Neural-network predictions (not simulated directly).

1. Mn₁₃Ga₉ (C2/m): ML-r2SCAN daylight through a 10 nm film 25.0 %
2. BaCa₃Mn₄O₁₂ (P-3m1): ML-HSE06, on the structure from r²SCAN+U, of the electrons alone, at long wavelengths birefringence 0.144
3. CuIr₆Pd₇W₃ (P-1): ML-r2SCAN lowest plasma frequency 2.64 eV
4. Co₁₀Si₆Rh₅ (Fmm2): ML-r2SCAN widest phonon gap 17 cm-1
5. Ca₂HfAs₃ (I4/mmm): ML-r2SCAN cohesive energy 4.36 eV/atom
6. Ba₂HBr₂F (P-4m2): ML-r²SCAN+rVV10 electron density of states mass 0.65 m_e
7. NbNiIr (P6₃/mmc): ML-r2SCAN colour CIELAB (L*) 78.6
8. Cs₂Mg₂PdCl₈ (R32): ML-r²SCAN and r²SCAN+rVV10 ionic permittivity 2.88